Estimates, from a fitted model

# ML-estimated modulus of compression [GPa]; ML-estimated enthalpy of formation from the elements [eV atom⁻¹]
NbB$_{1.94}$Sb$_{0.05}$: 283 -0.72
K$_{2}$HS$_{2}$ClO$_{7}$: 21.7 -1.75
DyGeBiO$_{5}$: 98 -2.37
ZrCl$_{0.465}$Br$_{2.635}$: 15.0 -1.70
TiAg$_{2}$: 114 -0.03
Ru$_{0.3}$Co$_{2.7}$C: 256 0.06
Sr$_{3}$Sb$_{3}$MoP$_{3}$O$_{21}$: 67 -2.43
PrPRh: 127 -1.29
DyCu4.6Ga7.4: 104 -0.27
YbInS: 54 -1.43
CMo: 351 -0.19
SiNbTiPb: 126 -0.42
HoCoSe$_{3}$: 70 -1.19
Mg$_{0.53}$Cu$_{0.47}$Ti$_{2}$O$_{5}$: 166 -2.99
BSbO$_{4}$ (#225): 134 -2.00
K$_{1.6}$Li$_{0.4}$PtBr$_{6}$: 15.1 -1.12
NaMn4As12: 58 -0.24
In$_{0.04}$Al$_{0.96}$N: 203 -1.57
Co$_{2}$HgO$_{3}$: 124 -1.03
Cr$_{2}$OIn: 107 -0.86
LiZnF3: 79 -2.86
TaBeNbZn: 167 -0.16
Al0.37Zr0.63Ru: 195 -0.69
Cu3N0.9506I0.0294O0.05: 112 0.17
Be4Pb2O7(OH)2: 105 -1.94
Ba$_{2}$GeTe$_{2}$Se: 31.5 -1.43
MgSnO$_{3}$: 163 -2.44
H$_{3}$Re: 99 0.16
ErCd: 65 -0.39
CeSb$_{2}$Au$_{2}$: 80 -0.64
NaAs: 26.3 -0.40
CsTcO$_{4}$ (#88): 16.9 -1.78